# Neural-network predictions for known or invented materials (not first-principles results)

| formula | space group | system | functional | remark | result |
|---|---|---|---|---|---|
| CuZn30OsO32 | Pmmm | - | ML-r²SCAN+U | - | electron band mass 1.16 m_0 |
| TiN(001) on LiNbO3(11−20) (lithium niobate structure) | - | - | ML-r²SCAN+rVV10 | this method failed a lab check | work of interfacial separation per unit area 1.66 J/m^2 |
| interface between ZrCu5 and AlGaAs2(110) | - | - | ML-DFT (r2SCAN) | - | energy per unit interface area 0.68 J/m^2 |
| Ca2NiPd3Ga4 | P-4m2 | - | ML-DFT (r2SCAN) | - | plasma frequency ωp 4.90 eV |
| Ca2La2ZnCo3 | Pmm2 | - | ML-DFT (r2SCAN) | - | formation energy 0.01 eV atom⁻¹ |
| Pm-3m BaZrO3(110) on Fm-3m PbSe(110) | - | - | ML-r²SCAN+rVV10 with HSE06 band edges | - | ΔEv (BaZrO3 relative to PbSe) -2.66 eV |
| MgGa2O4 | Cmcm | (021) surface plane, from the bulk band edges | ML-DFT (r2SCAN) | - | valence band maximum below the vacuum level 7.74 eV |
| Zn3BeO4 | I-42m | Li_Zn | an ML model of the study of a defect (r²SCAN, against HSE06's band edges) | further charges may be stable | defect formation energy E_f (EF at midgap, most favorable chemical potentials) 0.46 eV |
| ZnGaN2 | R-3m | - | ML-DFT (r2SCAN) | - | shear modulus 71 GPa |
| interface between Pd(111) and rock salt-structured KBr(001) | - | - | ML-r²SCAN+rVV10 | this method failed a lab check | work of interfacial separation per unit area 0.62 J/m^2 |
| Zn0.6875Mg0.3125O/Ga0.0625Al0.9375N (substrate: GaN(0001)) | - | - | ML-HSE06 + SOC | this method failed a lab check | ΔEv (Mg0.3125Zn0.6875O relative to Al0.9375Ga0.0625N) 0.34 eV |
| Ir2SnTe | P-6m2 | (0001) surface plane | ML-DFT (r2SCAN) | - | vacuum work function 4.72 eV |
| Pm-3m ScAl3(100) on I-42d AgInSe2(101) | - | - | ML-r²SCAN+rVV10 with HSE06 band edges | this method failed a lab check | electron Schottky barrier -0.20 eV |
| amorphous zirconium silicon aluminum oxide (Zr0.46Si0.3Al0.24O1.88) | - | - | ML-DFT (r2SCAN) | a learned potential made the glass | static relative permittivity 12.2 |
| Y2CoRuAl | R3m | - | ML-PBEsol + SOC | - | ρ(300 K) 59 μΩ·cm |
| amorphous Al50B26Si24 oxide | - | - | ML-DFT (r2SCAN) | a learned potential made the glass | static relative permittivity 5.68 |